Surrogate-model predictions

Compound  Symmetry  Case  Functional  Remark  Result
zinc-blende GaSb  -  complex of Na occupying one Ga site and an extra Sb atom between lattice sites at nearest-neighbour separation  estimated HSE06  shallow levels aren't counted  transition level above valence band (+1/0) 0.04 eV
wurtzite GaN  P63mc  K on Ga's site next to P on N's site  ML-estimated HSE06  shallow levels aren't counted  transition level above valence band (+4/+2) 0.33 eV
TiO2  P42/mnm  diffusing Re interstitials in charge state +3, rutile  estimated r2SCAN  -  diffusion barrier 1.99 eV
C-type Sc2O3  -  Sn_Sc-O_i complex  estimated HSE06  -  binding energy (positive if they attract) (Sn_Sc(+1) + O_i(0) → Sn_Sc–O_i(+1)) -0.15 eV
α-Al2O3  R-3c  vacancy of Al next to a vacancy of Al  ML-HSE06  shallow levels aren't counted  transition level above valence band (-1/-2) 1.82 eV
diamond-cubic Ge  -  Mn at an interstitial site immediately neighbouring C at a site normally held by Ge  estimated HSE06  -  binding energy in the neutral charge state 0.36 eV
cubic BN  -  Br interstitial carrying total charge -1  ML-r2SCAN  -  hopping barrier for long-range diffusion 2.69 eV
YOF  R-3m  +1 state of interstitial Cr, rhombohedral  ML-estimated r2SCAN  -  hopping barrier for long-range diffusion 1.87 eV
zinc-blende ZnTe  -  Cl_Te-Ti_Zn complex  estimated HSE06  -  binding energy (positive if they attract) (Cl_Te(+1) + Ti_Zn(+1) → Cl_Te–Ti_Zn(+2)) -0.01 eV
YF3  -  N_F–V_F pair carrying total charge -3, orthorhombic  ML-r2SCAN  -  rate-limiting migration barrier 1.97 eV
InGaZnO4  P2/m  substitutional Zr on the Ga site as a nearest neighbour of substitutional Ba on the Zn site, an ordered alloy  ML-HSE06  -  charge-conserving binding energy for Ba_Zn(0) + Zr_Ga(+1) → Ba_Zn–Zr_Ga(+1) 0.18 eV
silicon  -  Ga in interstitial configuration in charge state 0  estimated r2SCAN  -  migration barrier 1.16 eV